Surrogate-model predictions

At the ML-estimated r2SCAN+rVV10 level, AuSn(0001) [P6<sub>3</sub>/mmc] deposited on NaTmS<sub>2</sub>(0001) [R-3m] (remark: this method failed a lab check: work of separation) shows a work of separation per unit area of 0.94 J m⁻².

According to ML-estimated r2SCAN+rVV10, I4/mcm W2B(001) on I-42d ZnGeAs2(100) (remark: this method failed a lab check: work of separation) has a work of separation per unit area of 3.21 J m⁻².

According to ML-estimated r2SCAN+rVV10, P4/mmm CuAu(110) on Pnma FeB(001) has a work of separation per unit area of 2.89 J m⁻².

According to ML-estimated r2SCAN+rVV10, Mo<sub>2</sub>GaC(10-12) [P6<sub>3</sub>/mmc] deposited on Er(0001) [P6<sub>3</sub>/mmc] has a work of separation per unit area of 3.71 J m⁻².

At the ML-estimated r2SCAN+rVV10 level, Fm-3m Th(111) on Cmcm FeAl6(001) shows a work of separation per unit area of 2.75 J m⁻².

According to ML-estimated r2SCAN+rVV10, diamond-structured C(001) with a Pd(001) overlayer (remark: this method failed its lab check) has an interface separation energy of 3.33 J m⁻².

According to ML-estimated r2SCAN+rVV10, ThTe(110) [Pm-3m] deposited on BaCO<sub>3</sub>(001) [Pnma] (remark: this method failed a lab check: work of separation) has a work of separation per unit area of 0.91 J m⁻².

At the ML-estimated r2SCAN+rVV10 level, Y<sub>3</sub>Ge<sub>4</sub>(001) [Cmcm] deposited on AlGaN<sub>2</sub>(100) [Pmc2<sub>1</sub>] [wurtzite (11-20)] (remark: this method failed a lab check: work of separation) shows a work of separation per unit area of 2 J m⁻².